Machine-learning estimates, not calculations

I4/mmm molybdenum disilicide (101) with an Im-3m sodium(110) overlayer by ML-estimated r²SCAN+rVV10 => work of separation 1.5 J/m²